ML estimates for possibly hypothetical materials (not calculations).

- Cd3Bi on amorphous HfO2 with 4.5 O/nm² between them: ML-r²SCAN (remark: a learned potential made the glass; this method failed a lab check) gate electrode EWF 4.79 eV
- RbLuCr<sub>2</sub>O<sub>8</sub> [#164]: ML-r²SCAN electron band mass 2.15 m_e
- amorphous strontium hafnium oxide (Sr<sub>0.87</sub>Hf<sub>0.13</sub>O<sub>1.13</sub>): ML-r2SCAN+rVV10 (remark: a learned potential made the glass) tensile modulus 58 GPa
- K<sub>3</sub>Li<sub>2</sub>Tl<sub>3</sub>Te<sub>6</sub>O<sub>25</sub> [#1]: ML-HSE06 estimated band-gap energy 2.49 eV
- ordered ScSe<sub>0.5</sub>S<sub>0.5</sub> [#160], V<sub>S</sub><sup>×</sup>, in the sulfur-rich limit: ML-r²SCAN defect formation energy 4.96 eV
- (112) Nb<sub>4</sub>ZnCu surface [#124]: ML-r²SCAN vacuum work function 4.02 eV
- cubic KBr (100)/rock-salt NaI (100) heterointerface: ML-r2SCAN+rVV10 with HSE06 band edges valence-band edge of KBr above that of NaI -0.96 eV
- HoTiGa<sub>12</sub>Ge<sub>10</sub> [#160]: ML-r²SCAN modulus of elasticity in shear 44.7 GPa
- Rb2Cl [P-3m1]: ML-PBEsol resistivity ρ at 300 K 13.2 μΩ-cm
- KF (potassium fluoride) [#1]: ML-r²SCAN estimated band-gap energy 6.83 eV
- amorphous Se-S (28 at.% S, balance Se): ML-r2SCAN+rVV10 (remark: a learned potential made the glass) formation energy 0.10 eV/atom
- AgMgF<sub>3</sub> [#148]: ML-r²SCAN optical dielectric constant 2.42
- Ca<sub>3</sub>MgSn<sub>12</sub> [#123]: ML-r²SCAN estimated band-gap energy 0.00 eV
- LuMg<sub>3</sub>Te<sub>3</sub>Rh<sub>2</sub>O<sub>18</sub> [#82]: ML-r²SCAN bulk modulus K 154 GPa
- (112) YMgGa<sub>3</sub> surface [#119]: ML-r2SCAN+rVV10 vacuum work function 4.13 eV
- HfB<sub>3</sub> [#15]: ML-HSE06 estimated band-gap energy 0.00 eV
- U6RuSb2 [P-62m], (21-30) surface: ML-r²SCAN surface energy per unit area 1.27 J/m^2
- Mg3Tl2Cu6PdI14 [Cmcm]: ML-HSE06 estimated band-gap energy 1.76 eV
- Hf<sub>7</sub>TaW<sub>8</sub>O<sub>32</sub> [#1]: ML-r²SCAN estimated band-gap energy 0.38 eV
- C<sub>19</sub>H<sub>15</sub>N<sub>2</sub>P [#2]: ML-r2SCAN+rVV10 bulk modulus K 11.1 GPa
- Fe(110) on MgAl2O4(001) (spinel structure): ML-r2SCAN+rVV10 (remark: this method failed a lab check) interfacial cleavage energy 1.00 J/m^2
- a-HfSiO<sub>4</sub> with a LuTa metal gate, with 7 O/nm² at the interface: ML-r²SCAN (remark: a learned potential made the glass) unrelaxed work of adhesion 2.53 J/m^2
- CuPd (110)/B-terminated ScB<sub>2</sub> (0001): ML-r2SCAN+rVV10 (remark: this method failed a lab check) interfacial cleavage energy 4.43 J/m^2
- β-(In<sub>x</sub>Ga<sub>1−x</sub>)<sub>2</sub>O<sub>3</sub> (x = 0.125)–β-(Al<sub>x</sub>Ga<sub>1−x</sub>)<sub>2</sub>O<sub>3</sub> (x = 0.625) heterointerface, strained to β-Al<sub>0.75</sub>In<sub>0.5</sub>Ga<sub>0.75</sub>O<sub>3</sub> (010): an ML model of a dielectric-dependent hybrid with spin–orbit coupling (remark: this method failed a lab check) conduction-band edge of β-Al<sub>1.25</sub>Ga<sub>0.75</sub>O<sub>3</sub> above that of β-In<sub>0.25</sub>Ga<sub>1.75</sub>O<sub>3</sub> 1.40 eV
- Mn7OF18 [P-1]: ML-HSE06, on the structure from r2SCAN+U optical dielectric constant 3.11
- Cu<sub>3</sub>Au (111)/ScN (001): ML-r2SCAN+rVV10 with HSE06 band edges E<sub>c</sub> − E<sub>F</sub> at the interface -0.09 eV
- Pnna SnWO4(010) on Pnma GdScO3(110), fit 4: ML-r2SCAN+rVV10 with HSE06 band edges (remark: 4f levels left out) valence-band edge of SnWO<sub>4</sub> above that of GdScO<sub>3</sub> 1.66 eV
- hexagonal Sc<sub>5</sub>Ge<sub>3</sub> (0001)/trigonal CaZn<sub>2</sub>P<sub>2</sub> (0001) junction: ML-r2SCAN+rVV10 (remark: this method failed a lab check) work of separation (WoS) 1.97 J/m^2
- PbMg2Se3 [Cc], (010) surface: ML-RPBE CH<sub>3</sub> adsorption energy (RPBE) 1.55 eV
- CaHgP<sub>2</sub>S<sub>6</sub> [#146]: ML-r2SCAN+rVV10 isotope-pure κ<sub>ph</sub> at T = 300 K, averaged over directions (BTE, r2SCAN) 1.02 W/(m K)
- TiVCr<sub>4</sub> [#123]: ML-r²SCAN Drude plasma frequency 4.52 eV
- MgSn(BO3)2 [R-3], Li on Mg's site, in the growth that favours it most: ML-r2SCAN with HSE06 band edges (remark: further charges may be stable) defect formation energy at mid-gap 0.60 eV